Estimates, from a fitted model

The ML-estimated room-temperature thermal conductivity of Mg2B0.82Si0.18 is close to 53 W/m·K.

The ML-estimated fundamental band gap of tetragonal RbCo2O3F (P42/mnm, No. 136) is close to 1.6 eV.

The ML-estimated fundamental band gap of K2ZnGeTe4 is close to 1.6 eV.

The ML-estimated fundamental band gap of CoZr0.06Ti0.94Sb is close to 0.66 eV.

The ML-estimated fundamental band gap of Li2NbAgSe4 is close to 2.0 eV.

The ML-estimated fundamental band gap of Zn0.18In1.82O3 is close to 3.5 eV.

The ML-estimated volume per atom of DyGeHf is close to 21.9 Å³.

The ML-estimated electron effective mass of Rb3Sn4Br11 is close to 0.62 m₀.